{"formula": "P4bm Ba2TiSi2O8(110) covered by Ccce AuSn4(010)", "xc": "ML-r²SCAN+rVV10 with HSE06 band edges", "remark": "this method failed a lab check", "n-type Schottky barrier height [eV]": 1.68}